# Approximate values from a learned model for real and hypothetical materials

Compound, Space group, Theory, Elastic constant (C12) [GPa]
trigonal Sc₂CrN₃, P3̄m1, ML-r2SCAN, 110
monoclinic Ag₃GeCl₇, Cm, ML-r2SCAN, 17
tetragonal Y₃ZrAu₄, P4/mmm, ML-r2SCAN, 81
triclinic Ta₂OOs₄F₁₀, P1̄, ML-r2SCAN+rVV10, 26
YSc32Fe7Si21Ge3, R3m, ML-r2SCAN, 60
hexagonal Hf₃Au₃CuGaAl, P6̄, ML-r2SCAN, 110
monoclinic KAu(ClO₃)₄, C2, ML-r2SCAN, 8
tetragonal Y₂Au₃Zn₄In, P4̄m2, ML-r2SCAN, 86
tetragonal YSc₇Zn₄N₄, I4/mcm, ML-r2SCAN, 62
hexagonal WNiGe₂, P6₃/mmc, ML-r2SCAN, 146
trigonal UAs₃C₂S₂, P3m1, ML-r2SCAN, 27
monoclinic KAu(BrO₃)₄, C2, ML-r2SCAN, 11